Neither calculated nor measured, every value below is a machine-learned model's estimate of what the named method would find. Some random noise has been added.

Surrogate r2SCAN best-site segregation energy (interface minus semiconductor interior) for an interstitial H atom where ScCu2Ga meets Ge(001) (remark: an idealized interface): about -1.4 eV.
As for Sb at a site normally held by Si at the interface between Sn and Si(001) (remark: an idealized interface), the dopant segregation energy with surrogate r2SCAN comes out at -1.2 eV.
With the surrogate r2SCAN functional, the segregation energy for Ta at an interstitial site in the interfacial region of ScNi/Si(001) (remark: an idealized interface) works out to -2.3 eV.
The surrogate r2SCAN functional places the interfacial segregation energy for the vanadium interstitial at the interface that Si(111) forms with Mo3Ga (remark: an idealized interface) at -2.4 eV.
Property: complex binding energy (sum of the two neutral formation energies minus that of the neutral pair); system: the S-on-Ge substitution next to the Ru interstitial in SiGe; surrogate HSE06 value: 1.6 eV.
Evaluating the work of adhesion (energy per area to part the interface into relaxed surfaces, leaving the impurity where the energy is lower) for W(110) in contact with PtSi(111) (MnP structure) across an interface containing 2.3 atoms of O per square nanometre (remark: not checked against measurements) with surrogate r2SCAN gives 2.62 J/m2.
If surrogate r2SCAN is used for the Zn_i defect at an interface site in the Lu5Si3 (relaxed from COD 7222809)/Si(001) stack (remark: an idealized interface), the resulting segregation energy (negative when the best interface site is more stable than a site inside the semiconductor) is -2.35 eV.
Based on surrogate r2SCAN+rVV10, the relaxed separation energy per unit area for the interface between Cu(111) and Y2O3(110) (bixbyite structure) containing an amount of H equivalent to 0.14 ML (remark: this method failed a lab check: a work of adhesion's change between two substrates) is estimated at 1.1 J/m2.
Surrogate r2SCAN puts the interfacial segregation energy for one Ru atom in an interstitial position sitting between the NbCr2 film and the Si(001) surface (remark: an idealized interface) at -4.0 eV.
